Estimates for ideal, clean interfaces

[ML-predicted r2SCAN+rVV10] Co (0001) on top of Sr-ended SrZrO3 (010) (remark: this method failed a lab check: a work of adhesion's change between two substrates): work of separation = 1.22 J/m²
[ML-predicted r2SCAN+rVV10] Pmmn Ag3Sn (100)/P-62m SrP (10-10) stack (remark: this method failed a lab check: work of separation): work of separation = 1.27 J/m²
[ML-predicted r2SCAN+rVV10] Pnma CoB (001)/R-3m RbYS2 (0001) stack (remark: this method failed a lab check: work of separation): work of separation = 0.42 J/m²
[ML-predicted r2SCAN+rVV10] Fm-3m HfO2 (111)/I41/amd ThSiO4 (100) stack: work of separation = 1.89 J/m²
[ML-predicted r2SCAN+rVV10] Cmcm V2B3 (111)/P-3m1 Li2CeP2 (0001) stack (remark: this method failed a lab check: work of separation): work of separation = 1.57 J/m²
[ML-predicted r2SCAN+rVV10] Fm-3m Cu (111)/P63/mmc MnAs (10-10) stack: work of separation = 1.98 J/m²
[ML-predicted r2SCAN+rVV10] Fm-3m Pd (100)/C2/c GdNbO4 (010) stack (remark: this method failed a lab check: work of separation): work of separation = 0.95 J/m²
[ML-predicted r2SCAN+rVV10] P42/mnm MoO2 (001)/P-4m2 Si3Ge (110) [diamond structure (100)] stack (remark: this method failed a lab check: work of separation): work of separation = 1.84 J/m²